| Compound | Space group | Theory | Result |
|---|---|---|---|
| Fe<sub>2</sub>Ga<sub>2</sub>Ni<sub>2</sub>Pt<sub>2</sub>Y<sub>3</sub> | P4/nmm | ML-DFT (r2SCAN) | imaginary part of the interband dielectric function at 3 eV 12.0 |
| Y3Ga5HfO14 | P321 | ML-DFT (r2SCAN) | m<sub>e</sub>* (DOS) 0.40 m0 |
| GeMg<sub>2</sub>Ni<sub>3</sub>Os<sub>2</sub>Sr | R3m | ML-DFT (r2SCAN) | unscreened intraband plasma energy 2.83 eV |
| interface of In<sub>x</sub>Ga<sub>1−x</sub>As (x = 0.9375) with In<sub>0.8125</sub>Ga<sub>0.1875</sub>As<sub>0.625</sub>Sb<sub>0.375</sub> on a (001) AlP substrate | - | ML-HSE06+SOC | estimated E<sub>g</sub>(second layer) 0.137 eV |